Rough figures, taken from calculations and perturbed at random

Crystal  Symmetry  Case  Theory  Remark  Result
wurtzite GaN  -  first-neighbour pair formed by C on the N sublattice and the Fe_Ga substitutional defect  approximate HSE06  -  Fermi-level-dependent binding energy at mid-gap 0.08 eV
zinc-blende GaP  -  vacancy on the P site beside S in place of one P atom  approximate HSE06  S_P–v_P(-2) can rearrange into a lower defect; S_P–v_P can rearrange into a lower defect; v_P(-3) can rearrange into a lower defect; v_P can rearrange into a lower defect; a lower state of v_P(-3) may be missing  stabilization energy of the pair in S_P(+1) + v_P(-3) → S_P–v_P(-2) 1.23 eV
rhombohedral LaAlO3  R-3c  complex of Si replacing an Al atom and the Al vacancy  approximate HSE06  the host may rearrange around Si_Al–v_Al(0)  binding energy with pair and constituents neutral 4.64 eV
diamond cubic Si  Fd-3m  S_Si-V_Si complex  approximate HSE06  -  pair binding energy (S_Si(+1) + v_Si(0) → S_Si–v_Si(+1)) 2.15 eV